# Properties predicted by machine learning for possibly hypothetical materials

Q: What does ML-r2SCAN meta-GGA give for ZrTiVPd (F-43m)?
A: The colour CIELAB (L*) is 79.4.

Task: estimate the ML-r2SCAN meta-GGA result for La₂Pd₄HGe₃ (P-4m2, #115).
Answer: colour CIELAB (L*) 74.4

Q: What does ML-r2SCAN meta-GGA give for Ho₂In₃Hf₄ (P6₃/mmc, #194)?
A: The colour CIELAB (L*) is 77.4.

Q: What does ML-r2SCAN meta-GGA give for Zr2AlZn3InPd2 (P21/m)?
A: The colour CIELAB (L*) is 78.4.

Task: estimate the ML-r2SCAN meta-GGA result for Bi₃Sb₂ (Cmcm, #63).
Answer: colour CIELAB (L*) 95.3

Q: What does ML-r2SCAN meta-GGA give for CaZn₂SnGe (P4/nmm, #129)?
A: The colour CIELAB (L*) is 78.4.

Q: What does ML-r2SCAN meta-GGA give for Cr₅Ir (P4/mmm, #123)?
A: The colour CIELAB (L*) is 79.7.

Q: What does ML-r2SCAN+rVV10 give for Cu3As3InSe8 (R-3m)?
A: The colour CIELAB (L*) is 79.2.

Task: estimate the ML-r2SCAN meta-GGA result for Hf₅Sb (Cmmm, #65).
Answer: colour CIELAB (L*) 77.0

Task: estimate the ML-r2SCAN meta-GGA result for YScNi (P2₁/m, #11).
Answer: colour CIELAB (L*) 75.5

Task: estimate the ML-r2SCAN meta-GGA result for In₂FeNi (P4mm, #99).
Answer: colour CIELAB (L*) 79.8

Task: estimate the ML-r2SCAN meta-GGA result for Sc₂NiRh₂Sn₄ (Cmmm, #65).
Answer: colour CIELAB (L*) 75.6

Task: estimate the ML-r2SCAN meta-GGA result for Mg₄Ir₁₅Ni (C2/m, #12).
Answer: colour CIELAB (L*) 87.1

Q: What does ML-r2SCAN meta-GGA give for MnCuZn (P4/nmm, #129)?
A: The colour CIELAB (L*) is 79.4.

Task: estimate the ML-r2SCAN meta-GGA result for Zr6MnNi8Se12S (I4mm).
Answer: colour CIELAB (L*) 70.7

Q: What does ML-r2SCAN meta-GGA give for ordered Al₂.₆₂₅Ga₀.₃₇₅Cu₇ (P-3, #147)?
A: The colour CIELAB (L*) is 83.1.

Task: estimate the ML-r2SCAN meta-GGA result for MgTaPt₂Ga₂ (P-3m1, #164).
Answer: colour CIELAB (L*) 75.0

Q: What does ML-r2SCAN meta-GGA give for TaNb₄Al (C2/m, #12)?
A: The colour CIELAB (L*) is 81.9.

Task: estimate the ML-r2SCAN meta-GGA result for Mg₃Ge (P6₃/mmc, #194).
Answer: colour CIELAB (L*) 86.5

Q: What does ML-r2SCAN meta-GGA give for BaLu₂Ag₃Pt₁₄ (R-3m, #166)?
A: The colour CIELAB (L*) is 82.2.

Q: What does ML-r2SCAN meta-GGA give for NbPt₅Zn₂ (I4/mmm, #139)?
A: The colour CIELAB (L*) is 81.0.

Task: estimate the ML-r2SCAN meta-GGA result for Sc₅InSnB₂Pd₅ (R-3m, #166).
Answer: colour CIELAB (L*) 74.4

Q: What does ML-r2SCAN meta-GGA give for BaMgAlSn2 (I-4m2)?
A: The colour CIELAB (L*) is 78.2.

Task: estimate the ML-r2SCAN meta-GGA result for ordered YZr₀.₅Ti₁.₅Ir₂ (P-4m2, #115).
Answer: colour CIELAB (L*) 74.7

Q: What does ML-r2SCAN meta-GGA give for Pd₈AuCr₂ (C2/m, #12)?
A: The colour CIELAB (L*) is 83.5.

Task: estimate the ML-r2SCAN meta-GGA result for Ta₃Ga₂ (R-3m, #166).
Answer: colour CIELAB (L*) 77.1

Task: estimate the ML-r2SCAN meta-GGA result for Bi₆P₅S (C2/m, #12).
Answer: colour CIELAB (L*) 89.2

Task: estimate the ML-r2SCAN meta-GGA result for Ca7Pd2Ag2 (Imm2).
Answer: colour CIELAB (L*) 85.9

Task: estimate the ML-r2SCAN meta-GGA result for BaPtIrAs₂ (P4/nmm, #129).
Answer: colour CIELAB (L*) 71.2

Task: estimate the ML-r2SCAN meta-GGA result for Ti₃GaIr₄ (Pmmm, #47).
Answer: colour CIELAB (L*) 77.9

Q: What does ML-r2SCAN meta-GGA give for Ca₂MgTaO₆ (P2₁/c, #14)?
A: The colour CIELAB (L*) is 31.7.

Q: What does ML-r2SCAN meta-GGA give for La₂NiZn (Pna2₁, #33)?
A: The colour CIELAB (L*) is 81.3.